Learned estimates of DFT results for known or invented materials (not calculations):

compound	method	Gibbs free energy of grain boundary segregation [eV]
Ni with Sr in solid solution (500 K)	ML-r2SCAN	-2.21
Zn in Al at 750 K	ML-r2SCAN	-0.16
C in hcp Co at 600 K	ML-r2SCAN	-0.56
Mo with In in solid solution (500 K)	ML-r2SCAN	-0.95
Tl in Al at 800 K	ML-r2SCAN	-0.74
Pt with Zn in solid solution (500 K)	ML-r2SCAN	0.01
Ag with Tc in solid solution (750 K)	ML-r2SCAN	-0.03
Al with Ga in solid solution (750 K)	ML-r2SCAN	-0.24